These calculated values have been blurred a little, so none is exact.

For 1L-MgBr₂/1L-MoS₂, approximate r2SCAN+rVV10 with HSE06 band edges gives the band offset CBM(MgBr₂) − CBM(MoS₂) as 2.57 eV.
Approximate r2SCAN+rVV10 with HSE06 band edges predicts the band offset CBM(PtSSe) − CBM(ZrSeS) for PtSSe on ZrSeS to be 1.6 eV.
Property: band offset CBM(ZrNI) − CBM(HfS₂); system: 1L-ZrNI/1L-HfS₂; approximate r2SCAN+rVV10 with HSE06 band edges value: about 0.6 eV.
The approximate r2SCAN+rVV10 with HSE06 band edges value of the band offset CBM(HfSeS) − CBM(Mo₀.₇₅W₀.₂₅Te₂) for 1L-HfSeS/1L-Mo₀.₇₅W₀.₂₅Te₂ is -1.11 eV.
Approximate r2SCAN+rVV10 with HSE06 band edges band offset CBM(MoSi₂N₄) − CBM(PtSSe) for 1L-MoSi₂N₄/1L-PtSSe: 0.5 eV.
Next is BiOCl on LaOCl, where approximate r2SCAN+rVV10 with HSE06 band edges puts the band offset CBM(BiOCl) − CBM(LaOCl) at -3.0 eV.
System: 1L-SiH/1L-MoS₂; functional: approximate r2SCAN+rVV10 with HSE06 band edges; band offset CBM(SiH) − CBM(MoS₂): 1.57 eV.
The approximate r2SCAN+rVV10 with HSE06 band edges number for the band offset CBM(Mo₀.₅W₀.₅Se₂) − CBM(MoS₂) of 1L-Mo₀.₅W₀.₅Se₂/1L-MoS₂ is 0.5 eV.
Property: band offset CBM(WSeTe) − CBM(WTeS); system: WSeTe on WTeS; approximate r2SCAN+rVV10 with HSE06 band edges value: about 0.8 eV.
As for 1L-CdI₂/1L-GaSe, the band offset CBM(CdI₂) − CBM(GaSe) with approximate r2SCAN+rVV10 with HSE06 band edges comes out at about 0.2 eV.
Estimated band offset CBM(Mo₀.₇₅W₀.₂₅Se₂) − CBM(BiITe) for 1L-Mo₀.₇₅W₀.₂₅Se₂/1L-BiITe (approximate r2SCAN+rVV10 with HSE06 band edges): about 0.73 eV.
Based on approximate r2SCAN+rVV10 with HSE06 band edges, the band offset CBM(GaSe) − CBM(Bi₂Se₃) for 1L-GaSe/1L-Bi₂Se₃ is estimated at 1.74 eV.
